Machine-learning estimates:

Formula, Symmetry, Functional, ΔEf [eV/atom]
Rb₆Li₄Zn₃Sn₇Se₁₈, "C2/c, no. 15", ML-r2SCAN+rVV10, -0.9